Machine-learning estimates, not calculations

| Compound | Functional | Remark | Work of separation [J/m²] |
|---|---|---|---|
| I-42m V3S(110) on Cmcm TlI(010) | estimated r²SCAN+rVV10 | this method failed a lab check: work of separation | 0.75 |
| Ce(001) on B-ended ScB2(11−21) (aluminium diboride structure) | estimated r²SCAN+rVV10 | this method has passed no lab check, and failed one on pairs that react | 3.69 |
| P63/mmc Mo2GaC(10-10) on Pm-3m VIr3(110) | estimated r²SCAN+rVV10 | - | 3.26 |
| Cmcm TaB(111) on P63mc ZnS(10-10) [4H polytype] | estimated r²SCAN+rVV10 | this method failed a lab check: work of separation | 1.5 |
| Sr2Sn (001) (Pnma) on top of KErS2 (10-14) (R-3m) | estimated r²SCAN+rVV10 | - | 0.71 |
| Pd2B (110) (Pnnm) on top of SnTe (100) (Fm-3m) | estimated r²SCAN+rVV10 | this method failed a lab check: work of separation | 1.43 |
| Pt (111) (Fm-3m) on top of Al4C3 (0001) (R-3m) | estimated r²SCAN+rVV10 | this method failed a lab check: work of separation | 2.37 |
| PtAl (111) (P2_13) on top of PtSn2 (111) (Fm-3m) | estimated r²SCAN+rVV10 | - | 2.32 |